Surrogate-model predictions

{"formula": "Pm-3m YMg(100) on P21/m ZrTe3(001)", "xc": "surrogate r²SCAN+rVV10", "work of separation [J/m²]": 2.2}
{"formula": "LaSn3(100) covered by Pt2Si(101)", "xc": "surrogate r²SCAN+rVV10", "work of separation [J/m²]": 2.5}
{"formula": "MnBi(10-10) covered by LaPd3(100)", "xc": "surrogate r²SCAN+rVV10", "work of separation [J/m²]": 2.4}
{"formula": "Ta6S(10-1) covered by AlB2(0001)", "xc": "surrogate r²SCAN+rVV10", "work of separation [J/m²]": 4.1}
{"formula": "Ni3P(110) covered by cubic TaN(100)", "xc": "surrogate r²SCAN+rVV10", "work of separation [J/m²]": 2.7}
{"formula": "Re(0001)–YPO4(100) interface", "xc": "surrogate r²SCAN+rVV10", "remark": "this method failed a lab check: a work of adhesion's change between two substrates", "work of separation [J/m²]": 0.9}
{"formula": "Ta2C(0001) covered by PrHg(110)", "xc": "surrogate r²SCAN+rVV10", "work of separation [J/m²]": 2.8}
{"formula": "Al(001)–tetragonal zirconia-structured ZrO2(101) interface", "xc": "surrogate r²SCAN+rVV10", "remark": "this method failed a lab check: a work of adhesion's change between two substrates", "work of separation [J/m²]": 0.9}
{"formula": "Im-3m Na(111) on Fm-3m Pb(111)", "xc": "surrogate r²SCAN+rVV10", "work of separation [J/m²]": 0.7}
{"formula": "K2MgH4(001) covered by ScAs(100)", "xc": "surrogate r²SCAN+rVV10", "remark": "this method failed a lab check: work of separation", "work of separation [J/m²]": 0.6}
{"formula": "Co3O4(100) covered by NdPt2(100)", "xc": "surrogate r²SCAN+rVV10", "remark": "this method failed a lab check: work of separation", "work of separation [J/m²]": 4.4}
{"formula": "Cu2SnS3(010) covered by Pd(110)", "xc": "surrogate r²SCAN+rVV10", "remark": "this method failed a lab check: work of separation", "work of separation [J/m²]": 2.6}
{"formula": "Hf(0001)–Ti-terminated PbTiO3(100) interface", "xc": "surrogate r²SCAN+rVV10", "remark": "this method failed a lab check: a work of adhesion's change between two substrates", "work of separation [J/m²]": 3.1}
{"formula": "CaBr2(010) covered by NbAs(101)", "xc": "surrogate r²SCAN+rVV10", "remark": "this method failed a lab check: work of separation", "work of separation [J/m²]": 0.6}
{"formula": "BaMoO3(111) covered by TiSi2(010) (Fddd)", "xc": "surrogate r²SCAN+rVV10", "work of separation [J/m²]": 2.8}
{"formula": "P42/nmc ZrO2(001) on F-43m BeS(110)", "xc": "surrogate r²SCAN+rVV10", "work of separation [J/m²]": 0.8}
{"formula": "Co2AlSi2(0001) covered by MoGe2(100)", "xc": "surrogate r²SCAN+rVV10", "work of separation [J/m²]": 2.8}
{"formula": "R-3 BaSnF6(11-20) on Fddd RuGa2(010)", "xc": "surrogate r²SCAN+rVV10", "work of separation [J/m²]": 0.4}
{"formula": "Fm-3m VN(100) on Fm-3m Co2MnSi(111)", "xc": "surrogate r²SCAN+rVV10", "work of separation [J/m²]": 3.2}
{"formula": "MnF2(101) covered by Pd2Ge(11-21)", "xc": "surrogate r²SCAN+rVV10", "remark": "this method failed a lab check: work of separation", "work of separation [J/m²]": 0.7}
{"formula": "B(01-12) covered by Rb2Te(111)", "xc": "surrogate r²SCAN+rVV10", "work of separation [J/m²]": 0.6}
{"formula": "AuSn4(001) covered by IrO2(100)", "xc": "surrogate r²SCAN+rVV10", "work of separation [J/m²]": 2}
{"formula": "SrSnO3(001) covered by CaSnF6(01-12)", "xc": "surrogate r²SCAN+rVV10", "work of separation [J/m²]": 1.2}
{"formula": "TiSe(10-10) covered by monoclinic MoO2(010)", "xc": "surrogate r²SCAN+rVV10", "work of separation [J/m²]": 1.7}
{"formula": "Cu2GeTe3(121) covered by YPt2(111)", "xc": "surrogate r²SCAN+rVV10", "work of separation [J/m²]": 2.6}
{"formula": "CsPbF3(110) covered by Co2FeAl(110)", "xc": "surrogate r²SCAN+rVV10", "remark": "this method failed a lab check: work of separation", "work of separation [J/m²]": 0.8}
{"formula": "K2Te(111) covered by BaMoO3(100)", "xc": "surrogate r²SCAN+rVV10", "remark": "this method failed a lab check: work of separation", "work of separation [J/m²]": 0.5}
{"formula": "CuBS2(101) covered by Co2MnGa(100)", "xc": "surrogate r²SCAN+rVV10", "remark": "this method failed a lab check: work of separation", "work of separation [J/m²]": 2.3}
{"formula": "P63/mmc Re(0001) on Pnma Nb2C(100)", "xc": "surrogate r²SCAN+rVV10", "work of separation [J/m²]": 4}
{"formula": "Pm-3m Ni3Si(111) on P63/mmc Sr(10-10)", "xc": "surrogate r²SCAN+rVV10", "work of separation [J/m²]": 2.3}
{"formula": "P63/mmc Sr(10-10) on P4/nmm SnO(001)", "xc": "surrogate r²SCAN+rVV10", "remark": "this method failed a lab check: work of separation", "work of separation [J/m²]": 0.6}
{"formula": "R3m InSe(0001) on P213 RuSi(100)", "xc": "surrogate r²SCAN+rVV10", "work of separation [J/m²]": 0.8}